{"compound": "NaGe2N3", "space_group": "Cmc21", "method": "ML-r2SCAN meta-GGA", "shear modulus [GPa]": 87}
{"compound": "largely disordered TaPd/a-HfO2 gate stack", "method": "ML-r2SCAN meta-GGA", "remark": "a learned potential made the glass", "unrelaxed work of separation [J/m²]": 3.19}
{"compound": "hexagonal vanadium antimonide (VSb)", "space_group": "#194", "method": "ML-r2SCAN meta-GGA", "mean linear thermal expansion at 300 K [ppm/K]": 10.3}
{"compound": "triclinic Ag6Be3(BO3)4", "space_group": "#2", "method": "ML-r2SCAN meta-GGA", "remark": "without LO-TO splitting", "highest zone-center phonon [cm-1]": 1330}
{"compound": "hexagonal Ge7Mo16S", "space_group": "#187", "method": "ML-r2SCAN meta-GGA", "bulk modulus [GPa]": 230}
{"compound": "monoclinic CsTlInFeNiI10", "space_group": "#15", "method": "ML-r2SCAN+U+rVV10", "estimated band gap [eV]": 1.00}
{"compound": "rhombohedral yttrium scandium sulfide (YSc3S10)", "space_group": "#148", "method": "ML-r2SCAN+rVV10", "formation energy [eV/atom]": -1.56}
{"compound": "Si0.64Mg0.36O1.64 glass", "method": "ML-HSE06 hybrid DFT", "remark": "a learned potential made the glass", "estimated gap with tail states [eV]": 5.49}
{"compound": "Ba3Be2Zn6Cu3Pt10", "space_group": "Immm", "method": "ML-r2SCAN meta-GGA", "plasma frequency [eV]": 3.74}
{"compound": "orthorhombic cesium actinium tantalum oxide (Cs3AcTa2O8)", "space_group": "#44", "system": "evaluated at temperature T = 300 K", "method": "ML-r2SCAN meta-GGA", "isotopically pure lattice thermal conductivity [W/(m K)]": 1.10}
{"compound": "rhombohedral manganese nickel silicide (Mn2NiSi)", "space_group": "#166", "method": "ML-r2SCAN meta-GGA", "shear modulus [GPa]": 67}
{"compound": "orthorhombic bismuth magnesium tantalum oxide (BiMg2TaO6)", "space_group": "#62", "system": "(100) face, from the bulk band edges", "method": "ML-HSE06 hybrid DFT", "ionization potential [eV]": 6.61}